{"compound": "I4/mmm TiGa3(112) on Fm-3m Li2Te(110), fit 3", "method": "ML-r²SCAN+rVV10 with HSE06 band edges", "remark": "this method failed a lab check", "electron barrier [eV]": 1.2}
{"compound": "Cd31WTe16S32", "space_group": "Cm, #8", "method": "ML-r²SCAN+rVV10", "bulk modulus [GPa]": 36}
{"compound": "zinc metavanadate", "space_group": "C2/m, #12", "system": "interstitial O", "method": "ML-HSE06", "remark": "further charges may be stable", "transition level above valence band (+1/0) [eV]": 1.4}
{"compound": "Sc6SiS4", "space_group": "Cmcm, #63", "system": "interchange of one Si atom and one Sc atom, charge: 0", "method": "ML-r2SCAN", "energy to exchange two nearby atoms [eV]": 4.4}
{"compound": "Rb5P2Br2", "space_group": "P3m1, #156", "method": "ML-r²SCAN+rVV10", "estimated band gap [eV]": 0.0}
{"compound": "HfB2 deposited on CdTe(001)", "method": "ML-r2SCAN", "interface energy [J/m²]": 1.9}
{"compound": "GdNi3Fe4O12", "space_group": "P1, #1", "method": "ML-r²SCAN+U", "remark": "without LO-TO splitting", "top optical phonon [cm-1]": 641}
{"compound": "Zn2Si2AsP3", "space_group": "C2, #5", "system": "Zn-site Rh", "method": "ML-r²SCAN with HSE06 band edges", "remark": "further charges may be stable", "transition level above valence band (+1/0) [eV]": 0.6}
{"compound": "Y3TiN4", "space_group": "Cmmm, #65", "method": "ML-r2SCAN", "phonon-limited resistivity at 300 K [μΩ cm]": 29}
{"compound": "CdZnTeSe", "space_group": "R3m, #160", "system": "(11-20) slab, from the bulk band edges", "method": "ML-r²SCAN+rVV10", "ionization energy [eV]": 5.4}
{"compound": "I-42d CuAlS2(110)/Pnma SrTa2O6(100) junction", "method": "ML-r²SCAN+rVV10", "remark": "this method failed a lab check", "work of separation [J/m²]": 1.2}
{"compound": "monolayer h-BN on Ir(100)", "method": "ML-r²SCAN+rVV10 with HSE06 band edges", "remark": "this method failed a lab check", "electron barrier [eV]": 3.8}
{"compound": "amorphous 46.3Al2O3-37.4ZrO2-16.3La2O3 (mol%)", "method": "ML-r²SCAN+rVV10", "remark": "a learned potential made the glass", "formation energy [eV/atom]": -3.5}
{"compound": "Al3CdF12", "space_group": "P-1", "method": "ML-r²SCAN+U", "shear modulus [GPa]": 37}
{"compound": "CoRuF6", "space_group": "P1, #1", "method": "ML-r²SCAN+U", "mean electron mass [m_e]": 23}
{"compound": "Ba0.5Sr0.5Hf0.5Sn0.5O3/Na0.5Ag0.5TaO3 on PbHfO3(001)", "method": "an ML model of a dielectric-dependent hybrid + SOC", "remark": "this method failed a lab check", "electron barrier from the first layer into the second [eV]": -2.3}